Estimated by a model fitted to DFT

Compound & Space group & Case & Method & Result \\
\hline
tetragonal ZrSiO4 & I41/amd & Ti_{Zr}-V_{Zr} & ML-estimated HSE06 & association energy (energy cost of separating the pair) for E_F at midgap 0.35 eV \\
HfO2 & Pca21 & Mn on Hf's site next to Te on O's site & estimated HSE06 & association energy (energy cost of separating the pair) for (Mn_{Hf}–Te_{O})^{••} formed from Mn_{Hf}^{×} + Te_{O}^{••} 1.53 eV \\
Si & - & Bi_{Si}-K_{i} & surrogate HSE06 & association energy (energy cost of separating the pair) for (Bi_{Si}–K_{i})^{••} formed from Bi_{Si}^{•} + K_{i}^{•} -0.32 eV \\
GaN & - & C_{N}-Ni_{i} & ML-estimated HSE06 & association energy (energy cost of separating the pair) for (C_{N}–Ni_{i})^{•} formed from C_{N}′ + Ni_{i}^{••} 1.8 eV \\